Properties predicted by machine learning for known or invented materials:

## cubic ceria(110) covered by orthorhombic yttrium orthoaluminate (100)
ML-r2SCAN+rVV10 with HSE06 band edges results
valence band offset (YAlO<sub>3</sub> relative to CeO<sub>2</sub>): -0.38 eV

## cubic strontium selenide (100) covered by rhombohedral Ga<sub>3</sub>PO<sub>7</sub>(11-20)
ML-r2SCAN+rVV10 with HSE06 band edges results
valence band offset (Ga<sub>3</sub>PO<sub>7</sub> relative to SrSe): -2.41 eV

## tetragonal Zr<sub>3</sub>GeO<sub>8</sub>(001) covered by trigonal SrZn<sub>2</sub>P<sub>2</sub>(0001)
ML-r2SCAN+rVV10 with HSE06 band edges results
valence band offset (SrZn<sub>2</sub>P<sub>2</sub> relative to Zr<sub>3</sub>GeO<sub>8</sub>): 4.15 eV

## cubic ruthenium disulfide (100) covered by orthorhombic potassium triselenide (010)
ML-r2SCAN+rVV10 with HSE06 band edges results
valence band offset (K<sub>2</sub>Se<sub>3</sub> relative to RuS<sub>2</sub>): 0.21 eV

## hexagonal YCuO<sub>2</sub>(11-20) covered by orthorhombic calcium scandate (100)
ML-r2SCAN+rVV10 with HSE06 band edges results
valence band offset (CaSc<sub>2</sub>O<sub>4</sub> relative to YCuO<sub>2</sub>): -1.16 eV

## trigonal SrZn<sub>2</sub>P<sub>2</sub>(0001) covered by α-Li<sub>2</sub>O(111)
ML-r2SCAN+rVV10 with HSE06 band edges results
valence band offset (Li<sub>2</sub>O relative to SrZn<sub>2</sub>P<sub>2</sub>): -2.36 eV

## cubic silver hexafluoroantimonate (100) covered by cubic SiC<sub>2</sub>N<sub>4</sub>(110)
ML-r2SCAN+rVV10 with HSE06 band edges results
valence band offset (SiC<sub>2</sub>N<sub>4</sub> relative to AgSbF<sub>6</sub>): 0.40 eV

## rhombohedral TlErS<sub>2</sub>(0001) covered by cubic carbon(100)
ML-r2SCAN+rVV10 with HSE06 band edges results
remark: 4f levels left out
valence band offset (C relative to TlErS<sub>2</sub>): -1.40 eV